ML-DFT (r2SCAN) predicts that the (201) surface of TiCo6Ga5 (Cmmm) has a workfunction of 4.62 eV.
ML-r2SCAN+rVV10 predicts that 2L-NbTeBa (remark: this method failed a lab check) has an ideal work of separation of 0.360 J/m^2.